Approximate values from a learned model for materials that may not exist (not first-principles results):

Crystal, Space group, System, Functional, Remark, Result
CuS2/Ge(111), -, -, ML-r2SCAN with HSE06 band edges, this method failed a lab check, electron barrier 0.38 eV
Na4Ag6Cd2P4S13, I-42m, (110) surface, ML-DFT (r2SCAN), -, ionization potential 5.08 eV
MgLaCdSbO6, "Cmc21, No. 36", -, ML-evGW0, -, estimated band gap 4.91 eV
Ir(001) on W5Si3(101) (W5Si3 structure), -, -, ML-r2SCAN+rVV10, this method failed a lab check, work of separation 5.54 J/m²
Cu(111) deposited on Sr-terminated SrZrO3(010) (orthorhombic perovskite structure), -, -, ML-r2SCAN+rVV10, this method failed a lab check, work of separation 0.93 J/m²
V in W at 900 K, -, -, ML-DFT (r2SCAN), -, free energy of segregation to grain boundaries -0.15 eV
Fm-3m CaF2(111) on I-42d CuGaS2(110), -, -, ML-r2SCAN+rVV10 with HSE06 band edges, -, valence offset (film less substrate) -4.84 eV
a-Ca0.07Si0.12S0.81, -, -, an ML model of a learned potential, -, density 1.95 g/cm³
GaHf2SbO8, Immm, (103) surface, ML-DFT (r2SCAN), -, ionization potential 7.47 eV
Ba0.5Sr0.5TiO3/NaTa0.5Sb0.5O3 on AgNbO3(001), -, -, an ML model of a dielectric-dependent hybrid with spin–orbit coupling, this method failed a lab check, hole barrier from the first layer into the second 0.91 eV
Ag(001) deposited on SrF2(110) (fluorite structure), -, -, ML-r2SCAN+rVV10 with HSE06 band edges, -, electron barrier 4.03 eV
Tl2Ti3Li3NaF18, "P312, No. 149", -, ML-hybrid DFT (HSE06), -, estimated band gap 5.27 eV
monolayer PtS2 on Ti3C2Cl2, -, -, ML-r2SCAN+rVV10 with HSE06 band edges, this method failed a lab check, electron barrier 0.45 eV
Im-3m Fe(110) on I-42d AgAlTe2(110), -, -, ML-r2SCAN+rVV10 with HSE06 band edges, this method failed a lab check, electron barrier 0.78 eV
VN(100)–MoSe2 monolayer interface, -, -, ML-r2SCAN+rVV10 with HSE06 band edges, this method failed a lab check, electron barrier 0.34 eV
film of hexagonal BeO(10-10) on ilmenite-type CaSnO3(0001), -, -, ML-r2SCAN+rVV10 with HSE06 band edges, -, valence offset (film less substrate) -0.76 eV
cesium pentatitanate, "C2/m, No. 12", -, ML-hybrid DFT (HSE06), -, estimated band gap 4.54 eV
"PbTiO3/NaNbO3 interface, pseudomorphic on LaAl0.75Ga0.25O3(001)", -, -, an ML model of a dielectric-dependent hybrid with spin–orbit coupling, this method failed a lab check, hole barrier from the first layer into the second 1.52 eV
Ga2CuNi3, "P-3m1, No. 164", -, ML-DFT (r2SCAN), -, estimated band gap 0.00 eV
P4/nmm LaCuOS(001) on R-3c Fe2O3(10-11), -, -, ML-r2SCAN+rVV10 with HSE06 band edges, -, valence offset (film less substrate) 1.77 eV
Pb6Ga2Zn6Sc3Dy3, "P3m1, No. 156", -, ML-DFT-PBEsol, -, shear modulus 41.8 GPa
Zn2V5, "C2/m, No. 12", -, ML-DFT (r2SCAN), -, shear modulus 59 GPa
Sc5Sb3N, P63/mcm, -, ML-DFT (r2SCAN), -, formation energy -1.26 eV/atom
hafnium dichloride, "R3m, No. 160", -, ML-r2SCAN+rVV10, without LO-TO splitting, highest zone-center phonon 328 cm-1
P-3m1 Pr2O2Se(0001) on Fm-3m PrH2(111), -, -, ML-r2SCAN+rVV10, this method failed a lab check, work of separation 1.36 J/m²
"Al0.625Ga0.375As0.875P0.125/GaAs interface, pseudomorphic on GaAs0.4375P0.5625(001)", -, -, ML-HSE06 with spin–orbit coupling, this method failed a lab check, electron barrier from the first layer into the second 0.06 eV
AgMg4Rb3Br12, "P63/mmc, No. 194", -, ML-r2SCAN+rVV10, -, electron effective mass 0.36 m_e
lead hexaselenohypodiphosphate, "P21/c, No. 14", -, ML-hybrid DFT (HSE06), -, electronic permittivity 8.7
a-Al2O3/InGaAs2 interface, -, -, "ML-r2SCAN with hybrid band edges, after melting in r2SCAN", this method failed a lab check, electron barrier 3.04 eV
Ni12As5, I-43d, -, ML-r2SCAN+rVV10, -, shear modulus 52 GPa
RhAs/O-terminated diamond(001), -, -, ML-r2SCAN with HSE06 band edges, this method failed a lab check, electron barrier 2.91 eV
"HgZnS (Hg fraction 0.3125)/InAlAs (In fraction 0.125) interface, pseudomorphic on Al0.5625Ga0.4375As(001)", -, -, ML-HSE06 with spin–orbit coupling, this method failed a lab check, electron barrier from the first layer into the second 0.72 eV